Properties predicted by machine learning for known or invented materials (not simulated directly):

- Ag2InBiO4 (I-4), In vacancy: ML-HSE06 hybrid DFT (remark: further charges may be stable) donor level (+/0) below Ec 1.69 eV
- CuAlTe2 (I-42d), Si on Al's site: ML-HSE06 hybrid DFT (remark: further charges may be stable) donor level (+/0) below Ec 1.05 eV
- TlSbO2 (R-3m), interstitial Tl: ML-HSE06 hybrid DFT (remark: further charges may be stable) donor level (+/0) below Ec 0.07 eV
- AgCdInS3 (C222_1), interstitial Ag: ML-HSE06 hybrid DFT (remark: further charges may be stable) donor level (+/0) below Ec 0.00 eV
- Ca2SnGe2O7 (P-42_1m), K-for-Sn substitution: ML-r²SCAN with HSE06 band edges (remark: further charges may be stable) donor level (+/0) below Ec 3.17 eV
- ZnGeP2 (I-42d), Ir on Zn's site: ML-r²SCAN with HSE06 band edges (remark: further charges may be stable) donor level (+/0) below Ec 1.13 eV
- Ca3(BO3)2 (R-3c), Si on B's site: ML-HSE06 hybrid DFT (remark: further charges may be stable) donor level (+/0) below Ec 3.33 eV
- Rb2AgNbS4 (Fddd), Fe-for-Nb substitution: ML-r²SCAN+rVV10 with HSE06 band edges (remark: further charges may be stable) donor level (+/0) below Ec 2.82 eV
- La2Si2O7 (P-1), Zr on La's site: ML-HSE06 hybrid DFT (remark: further charges may be stable) donor level (+/0) below Ec 1.90 eV
- MoTe2 (molybdenum(IV) telluride) (P-6m2), F-for-Te substitution: ML-HSE06 hybrid DFT (remark: further charges may be stable) donor level (+/0) below Ec 0.69 eV
- ordered Mg0.5Zn0.5Te (Pmn2_1), Te-on-Zn antisite defect: ML-r²SCAN+rVV10 with HSE06 band edges (remark: further charges may be stable) donor level (+/0) below Ec 2.13 eV
- CaZnO2 (Pna21), Y on Ca's site: ML-r²SCAN with HSE06 band edges (remark: further charges may be stable) donor level (+/0) below Ec 0.06 eV